Rough figures, taken from calculations and perturbed at random

Crystal & System & Functional & Binding energy (positive if they attract) (Sn_Si(0) + N_i(-1) → Sn_Si–N_i(-1)) [eV] \\
\hline
c-Si & Sn-on-Si substitution paired with the N_i defect at nearest-neighbour distance & approximate HSE06 & -0.19 \\